a-SiO2–Al2O3–La2O3–MgO (76.3 mol% SiO2, 9.8 mol% Al2O3, 5.8 mol% La2O3, 8.1 mol% MgO) by an ML model of a learned potential => density 2.8 g/cm³